Task: estimate the ML-r²SCAN+rVV10 with HSE06 band edges result for the HfS2 (0001)/AgCl (100) interface.
Answer: band offset VBM(HfS2) − VBM(AgCl) -0.87 eV

Q: What does ML-r²SCAN+rVV10 with HSE06 band edges give for I4/mmm Bi2O2Se(101) on P-3m1 SrMg2Bi2(0001)?
A: The band offset VBM(Bi2O2Se) − VBM(SrMg2Bi2) is -1.90 eV.

Task: estimate the ML-r²SCAN+rVV10 with HSE06 band edges result for the ScAlN2 (110) [wurtzite (10-10)]/Bi2Te2Se (0001) interface.
Answer: band offset VBM(ScAlN2) − VBM(Bi2Te2Se) -0.17 eV

Q: What does ML-r²SCAN+rVV10 with HSE06 band edges give for the SrBi2Ta2O9 (100)/BaSnO3 (100) interface, coincidence cell 2?
A: The band offset VBM(SrBi2Ta2O9) − VBM(BaSnO3) is 0.21 eV.